Predictions of a model fitted to DFT for possibly hypothetical materials (not calculations)

NiSr$_{2}$Y$_{2}$Cu$_{2}$PtO$_{10}$ (space group Cm, no. 8)
functional: ML-r2SCAN shifted to the HSE06 gap
RI at 589 nm: 2.29

Rb$_{2}$LiVSe$_{4}$ (space group Fddd, no. 70)
functional: ML-r2SCAN+rVV10 shifted to the HSE06 gap
RI at 589 nm: 2.62

La$_{3}$Ta$_{2}$BiO$_{11}$ (space group R3m, no. 160)
functional: ML-r2SCAN shifted to the HSE06 gap
RI at 589 nm: 2.25

K2NaAgTe2 (space group Ibam)
functional: ML-r2SCAN+rVV10 shifted to the HSE06 gap
RI at 589 nm: 2.51

Tl$_{2}$PtO$_{2}$ (space group Pbam, no. 55)
functional: ML-r2SCAN shifted to the HSE06 gap
RI at 589 nm: 3.70

ordered Al$_{0.5}$Ga$_{0.5}$Te (space group P2$_{1}$/m, no. 11)
functional: an ML model of an independent-particle absorption spectrum (r2SCAN+rVV10, shifted to HSE06's gap)
RI at 589 nm: 3.36

KCa$_{4}$(BO$_{3}$)$_{3}$ (space group Ama2, no. 40)
functional: ML-r2SCAN shifted to the HSE06 gap
RI at 589 nm: 1.72

BeNi$_{2}$SO$_{6}$ (space group P2$_{1}$/c, no. 14)
functional: ML-r2SCAN shifted to the HSE06 gap
RI at 589 nm: 1.85